Machine-learning estimates, not calculations

surrogate hybrid DFT (HSE06) gives a defect pair of Be incorporated on the In sublattice and Hf incorporated on the In sublattice in bixbyite indium oxide (space group Ia3̄) (remark: shallow levels aren't counted) a charge-state transition level (0/+1) referenced to the VBM of 0.82 eV.
ML-estimated hybrid DFT (HSE06) predicts that interstitial N next to interstitial vanadium (V, which isn't a vacancy) in theta-Al2O3 (space group C2/m) (remark: shallow levels aren't counted) has a charge-state transition level (+1/+2) referenced to the VBM of 1.54 eV.
ML-estimated hybrid DFT (HSE06) gives a defect pair of Al incorporated on the C sublattice and Co incorporated on the Si sublattice in 4H-silicon carbide (remark: shallow levels aren't counted) a charge-state transition level (0/+1) referenced to the VBM of 0.84 eV.
ML-predicted hybrid DFT (HSE06) gives B on Sn's site next to interstitial H in rutile SnO2 (space group P42/mnm) (remark: shallow levels aren't counted) a charge-state transition level (0/+1) referenced to the VBM of 0.46 eV.
surrogate hybrid DFT (HSE06) predicts that a defect pair of a B-on-N antisite defect and Re incorporated on the B sublattice in h-boron nitride (remark: shallow levels aren't counted) has a charge-state transition level (+1/+2) referenced to the VBM of 0.76 eV.
ML-predicted hybrid DFT (HSE06) predicts that Si on Zr's site next to Ta on Zr's site in HfZrO4 (space group Pc) (an ordered alloy) (remark: shallow levels aren't counted) has a charge-state transition level (+1/+2) referenced to the VBM of 0.81 eV.
estimated hybrid DFT (HSE06) predicts that a defect pair of Ge incorporated on the Al sublattice and Si incorporated on the La sublattice in rhombohedral lanthanum aluminate (remark: shallow levels aren't counted) has a charge-state transition level (0/+2) referenced to the VBM of 4.43 eV.
ML-estimated hybrid DFT (HSE06) predicts that Ti on Mg's site next to interstitial N in MgO (space group Fm-3m) (remark: shallow levels aren't counted) has a charge-state transition level (+3/+4) referenced to the VBM of 0.13 eV.
ML-estimated hybrid DFT (HSE06) gives a defect pair of C incorporated on the Si sublattice and Ru incorporated on the Si sublattice in zinc-blende Si₀.₅Ge₀.₅ (chemically ordered alloy) (remark: shallow levels aren't counted) a charge-state transition level (0/+1) referenced to the VBM of 0.49 eV.
ML-hybrid DFT (HSE06) gives a defect pair of Mg incorporated on the Zr sublattice and Na incorporated on the Zr sublattice in monoclinic zirconia (space group P2₁/c) (remark: shallow levels aren't counted) a charge-state transition level (-3/-1) referenced to the VBM of 1.64 eV.
ML-estimated hybrid DFT (HSE06) gives a defect pair of Ta incorporated on the Ga sublattice and Zn incorporated on the Ga sublattice in wurtzite gallium nitride (space group P6₃mc) (remark: shallow levels aren't counted) a charge-state transition level (0/+1) referenced to the VBM of 2.96 eV.
ML-estimated hybrid DFT (HSE06) gives Lu on Hf's site next to N on O's site in monoclinic HfO2 (space group P21/c) (remark: shallow levels aren't counted) a charge-state transition level (+4/+5) referenced to the VBM of 0.33 eV.
estimated hybrid DFT (HSE06) predicts that a defect pair of Na incorporated on the Zn sublattice and Se incorporated on the O sublattice in B4 zinc oxide (remark: shallow levels aren't counted) has a charge-state transition level (0/+1) referenced to the VBM of 0.86 eV.
ML-estimated hybrid DFT (HSE06) predicts that a defect pair of Cd incorporated on the Al sublattice and a vacancy on the Al sublattice in w-aluminum nitride (remark: shallow levels aren't counted) has a charge-state transition level (-3/-2) referenced to the VBM of 2.85 eV.
ML-predicted hybrid DFT (HSE06) predicts that a defect pair of Hf incorporated on the Ge sublattice and Li incorporated on the Ge sublattice in rutile germanium dioxide (remark: shallow levels aren't counted) has a charge-state transition level (-1/0) referenced to the VBM of 0.9 eV.
surrogate hybrid DFT (HSE06) predicts that Nb on Ga's site next to Te on O's site in β-Ga2O3 (space group C2/m) (remark: shallow levels aren't counted) has a charge-state transition level (+2/+4) referenced to the VBM of 1.08 eV.
ML-hybrid DFT (HSE06) predicts that a defect pair of a substitutional Be impurity and interstitial C in silicon-I (remark: shallow levels aren't counted) has a charge-state transition level (-1/0) referenced to the VBM of 0.6 eV.
surrogate hybrid DFT (HSE06) gives a defect pair of a substitutional Fe impurity and a substitutional Ge impurity in diamond (carbon) (remark: shallow levels aren't counted) a charge-state transition level (0/+1) referenced to the VBM of 1.84 eV.
surrogate hybrid DFT (HSE06) predicts that a defect pair of Ca incorporated on the Ti sublattice and a vacancy on the Ti sublattice in rutile (titanium dioxide) (remark: shallow levels aren't counted) has a charge-state transition level (-2/0) referenced to the VBM of 0.82 eV.
ML-hybrid DFT (HSE06) predicts that a defect pair of Al incorporated on the Si sublattice and Zn incorporated on the Si sublattice in sinoite (disilicon dinitride oxide) (remark: shallow levels aren't counted) has a charge-state transition level (-2/-1) referenced to the VBM of 1.85 eV.
ML-hybrid DFT (HSE06) gives a defect pair of Ge incorporated on the La sublattice and W incorporated on the La sublattice in hexagonal lanthanum oxide (space group P3̄m1) (remark: shallow levels aren't counted) a charge-state transition level (+3/+4) referenced to the VBM of 2.74 eV.
estimated hybrid DFT (HSE06) predicts that N on O's site next to interstitial Cu in alpha-quartz SiO2 (space group P3221) (remark: shallow levels aren't counted) has a charge-state transition level (0/+1) referenced to the VBM of 3.06 eV.
surrogate hybrid DFT (HSE06) gives a defect pair of Ge incorporated on the Hf sublattice and Na incorporated on the Si sublattice in zircon-type hafnium silicate (remark: shallow levels aren't counted) a charge-state transition level (+1/+2) referenced to the VBM of 0.39 eV.
ML-estimated hybrid DFT (HSE06) predicts that a defect pair of Ba incorporated on the Ga sublattice and Sc incorporated on the Ga sublattice in zinc-blende gallium phosphide (space group F4̄3m) (remark: shallow levels aren't counted) has a charge-state transition level (0/+1) referenced to the VBM of 0.28 eV.